## rhombohedral InFe3Pt4 (space group R-3m, rhombohedral)
ML-r2SCAN results
mean imaginary part of the interband dielectric function from 800 to 2500 nm: 35.5

## monoclinic LiTmSiNiIr (space group P21, monoclinic)
ML-r2SCAN results
interband contribution to ε_2 at 3 eV: 11.5